| crystal | symmetry | system | functional | remark | result |
|---|---|---|---|---|---|
| Y2Pd2Cu15 | R-3m | - | ML-r2SCAN, from the Fermi surface | - | mean intraband plasma frequency 4.35 eV |
| junction between Ga0.875Al0.125As and GaP0.375As0.625, strained to AlAs0.1875P0.8125 (001) | - | - | ML-HSE06 with spin–orbit coupling | this method failed a lab check | conduction band offset ΔEc (positive if lower in Al0.125Ga0.875As) 0.11 eV |
| LiInGa2Sb2Au11 | P31m | - | ML-r²SCAN | - | G 18.8 GPa |
| lithium chlorosulfonate(0 0 1) slab | C2/m | from the bulk band edges | ML-HSE | - | valence band maximum below the vacuum level 8.87 eV |
| ScRu2IrC | P4/mmm | - | ML-r²SCAN | - | G 156 GPa |
| Sr2Au4Sn3Si | P-4m2 | - | ML-r²SCAN | - | plasma energy 5.03 eV |
| Ca3CuO5 | I4/mcm | point defect V_O⁰, μ_O at the O-rich limit | ML-r2SCAN+rVV10 | - | formation energy E_f 0.25 eV |
| Cs7Mn3Al6Hg3Sb7Te8 | P2 | - | ML-r2SCAN+rVV10 | - | estimated E_gap 0.85 eV |
| ZrPt(1 1 1) slab | P4/nmm | - | ML-r²SCAN | - | specific surface energy 1.59 J/m² |
| In4Ge3O12 | Pmmn | - | ML-r²SCAN | - | bulk modulus K 165 GPa |
| TaRu/AlGaAs2(001) interface | - | - | ML-r²SCAN | - | γ_int 0.73 J/m² |
| double perovskite Nd2MgIrO6 | - | - | ML-r²SCAN | - | formation energy from the elements -2.73 eV atom⁻¹ |
| zinc tin phosphide | I-42d | point defect Li_Zn | ML-HSE | further charges may be stable | transition level ε(0/-) measured from the VBM 0.02 eV |
| monolayer GaSe in contact with PtTe | - | - | ML-r2SCAN+rVV10 | - | Wad (unrelaxed) 0.28 J/m² |
| Y3ScO6 | R-3 | point defect Co_Y, at the allowed chemical potentials that minimize its formation energy | ML-r2SCAN with HSE06 band edges | further charges may be stable | midgap formation energy 1.25 eV |
| Ti4NiPt | Cmmm | - | ML-r²SCAN | - | plasma energy 3.91 eV |
| C17H14AgClN2O5(1 0 -1) slab | P21/m | - | ML-r2SCAN+rVV10 | - | valence band maximum below the vacuum level 5.16 eV |
| amorphous Al55Cu45 oxide | - | - | ML-r2SCAN with HSE06's shift | a learned potential made the glass; this method failed a lab check | estimated E_Tauc 3.85 eV |
| palladium | - | dilute Ti solute | ML-r²SCAN | - | solution energy E_sol (elemental solute reference) -3.23 eV |
| CaNi3 | P63/mmc | Ni migration by the interstitial mechanism, path: the easiest | ML-r2SCAN on a learned potential's paths | - | migration energy 0.55 eV |
| ThHf2S6 | P3121 | - | ML-r²SCAN | - | hole mass 1.03 m₀ |
| PbGe3O8 | P2 | - | ML-HSE | - | estimated E_gap 2.32 eV |
| Yb3Ge5/AlGaN2(0001) interface | - | - | ML-r2SCAN with HSE06 band edges | this method failed a lab check | ΦBn 1.62 eV |
| C20H16Br2CuN8S2 | P-1 | - | ML-r2SCAN+rVV10 | - | bulk modulus K 14.6 GPa |
| Y5Ga3 | P63/mcm | - | ML-r²SCAN | - | estimated E_gap 0.00 eV |
| Fm-3m Co2FeAl(100) on F-43m ZnTe(110) | - | - | ML-r2SCAN+rVV10 with HSE06 band edges | this method failed a lab check | ΦBn 0.96 eV |
| Fe/SiGe(001) interface | - | - | ML-r2SCAN with HSE06 band edges | this method failed a lab check | ΦBn 0.68 eV |
| Gd6Cd3SiS13 | I-42d | - | ML-r²SCAN | - | formation energy from the elements -1.75 eV atom⁻¹ |
| HfTiRuRh | P4mm | - | ML-r²SCAN | - | bulk modulus K 204 GPa |
| ScYTeO6 | P-31c | - | ML-HSE | - | estimated E_gap 5.31 eV |
| Pd3B/AlGaSb2(001) interface | - | - | ML-r²SCAN | - | γ_int -0.19 J/m² |
| AlCl(OH)2 (2L) | - | - | ML-r2SCAN+rVV10 | this method failed a lab check | work of adhesion 0.655 J/m² |